Estimated by a model fitted to DFT

compound  functional  remark  ideal work of separation [J m⁻²]
lanthanum (001)/silica (110) (rutile type) interface  ML-predicted r2SCAN+rVV10  this method failed a lab check: a work of adhesion's change between two substrates  1.71
film of tantalum hemicarbide (10-10) [P-3m1] on gold (111) [Fm-3m]  ML-predicted r2SCAN+rVV10  -  4.4
yttrium (0001)/scheelite-type calcium molybdate (001) interface  ML-predicted r2SCAN+rVV10  this method failed a lab check: a work of adhesion's change between two substrates  2.61
Cmce Ga(100) on Im-3m Nb(110)  ML-predicted r2SCAN+rVV10  -  3.46
film of zirconium dodecaboride (100) [Fm-3m] on zinc sulfide (100) [F-43m]  ML-predicted r2SCAN+rVV10  this method failed a lab check: work of separation  1.79
film of Zr5Te6 (10-11) [P-3m1] on zinc aluminum telluride (100) [I-4]  ML-predicted r2SCAN+rVV10  this method failed a lab check: work of separation  0.62
film of ZrRh3 (100) [Pm-3m] on SrNbO3 (010) [Pnma]  ML-predicted r2SCAN+rVV10  -  3.21
film of 4H silicon carbide (0001)A on magnesium heptaboride (001) [Imma]  ML-predicted r2SCAN+rVV10  -  3.53
Pm-3m LaSn3(100) on R-3c LaCuO3(01-12)  ML-predicted r2SCAN+rVV10  -  4.62
film of LaMg2 (100) [Fd-3m] on calcium hydride chloride (001) [P4/nmm]  ML-predicted r2SCAN+rVV10  this method failed a lab check: work of separation  0.27
film of indium fluoride (10-14) [R-3c] on SrBi2O4 (100) [C2/m]  ML-predicted r2SCAN+rVV10  -  0.41
film of chromium monoboride (010) [Cmcm] on HfIr3 (100) [Pm-3m]  ML-predicted r2SCAN+rVV10  -  5.52
film of molybdenum dioxide (010) [P21/c] on ZrW2 (111) [Fd-3m]  ML-predicted r2SCAN+rVV10  -  4.06
film of diplatinum silicide (100) [I4/mmm] on niobium (100) [Im-3m]  ML-predicted r2SCAN+rVV10  -  4.2
film of Cr5B3 (101) [I4/mcm] on scandium monogermanide (001) [Cmcm]  ML-predicted r2SCAN+rVV10  -  3.67
film of Ca3BN3 (110) [P4/mmm] on tellurium trioxide (01-12) [R-3c]  ML-predicted r2SCAN+rVV10  -  2.82
film of sodium (100) [Im-3m] on GaO2H (100) [Pnma]  ML-predicted r2SCAN+rVV10  this method failed a lab check: work of separation  0.63
film of potassium zinc fluoride (110) [Pm-3m] on lanthanum oxyfluoride (100) [P4/nmm]  ML-predicted r2SCAN+rVV10  -  0.79
film of molybdenum mononitride (10-10) [P63mc] on terbium nitride (100) [Fm-3m]  ML-predicted r2SCAN+rVV10  this method failed a lab check: work of separation  2.31
Pm-3m YZn(110) on R-3 CaMgC2O6(21-34)  ML-predicted r2SCAN+rVV10  this method failed a lab check: work of separation  1.09
iridium (001)/Zr-ended orthorhombic perovskite-type calcium zirconate (010) interface  ML-predicted r2SCAN+rVV10  this method failed a lab check: a work of adhesion's change between two substrates  1.84
film of Nb3Te (111) [Pm-3n] on niobium (110) [Im-3m]  ML-predicted r2SCAN+rVV10  -  3.77
film of strontium cyanamide (01-12) [R-3m] on tantalum(V) nitride (110) [Cmcm]  ML-predicted r2SCAN+rVV10  -  1.32
Fm-3m Cu(111) on Fm-3m ScSb(100)  ML-predicted r2SCAN+rVV10  -  1.92
film of hafnium carbide (100) [Fm-3m] on Nb3S4 (10-10) [P63/m]  ML-predicted r2SCAN+rVV10  -  1.81
P4/nmm SrHCl(001) on Fd-3m ZnRh2O4(100)  ML-predicted r2SCAN+rVV10  -  1.22
film of aluminum (111) [Fm-3m] on NdZn (100) [Pm-3m]  ML-predicted r2SCAN+rVV10  -  2.28
P4/mmm MnPt(110) on Pnma Co2Si(001)  ML-predicted r2SCAN+rVV10  -  3.69
film of niobium (110) [Im-3m] on lanthanum (0001) [P63/mmc]  ML-predicted r2SCAN+rVV10  -  2.71
film of BaAg2 (011) [Imma] on zinc orthostannate (001) [Imma] [spinel (100)]  ML-predicted r2SCAN+rVV10  this method failed a lab check: work of separation  1.78
P-6m2 TaN(11-20) on Fm-3m Cs2ZrCl6(110)  ML-predicted r2SCAN+rVV10  this method failed a lab check: work of separation  0.66
film of Cu2SiS3 (010) [Cc] on Ba3W2O9 (01-12) [R-3c]  ML-predicted r2SCAN+rVV10  -  0.86